# Values estimated by a neural network for known or invented materials (not calculations)

an ML model of the study of adsorption in HSE06 (starting from r2SCAN's structures) run on CoNiPd4 [Cmmm], (001) surface plane finished: adsorption energy E_ads of OH calculated with the HSE06 hybrid functional = 0.47 eV
ML-RPBE run on La3AlTe2 [Fddd], (010) surface plane finished: ΔE_O (RPBE) = -1.97 eV